ML estimates (not first-principles results):

Within ML-r²SCAN+U, KNiH₉C₂O₁₀ [P1̄] is found to have a bulk modulus K of 32.7 GPa. Within ML-r²SCAN with hybrid band edges, a film of amorphous La₀.₇Nb₀.₃O₁.₈ on 1L-WS₂ (remark: a learned potential made the glass; this method failed a lab check) is found to have a conduction-band offset ΔEc (insulator relative to the semiconductor) of 2.74 eV. amorphous Ti52N18Zr18Y12 was studied in ML-r²SCAN (remark: a learned potential made the glass), where its ΔE_form equals -0.50 eV per atom. Within ML-r²SCAN+rVV10, Mg₄Te₃Br₂ [I4̄m2] (T = 300 K) is found to have a monoisotopic lattice thermal conductivity of 2.68 W m⁻¹ K⁻¹.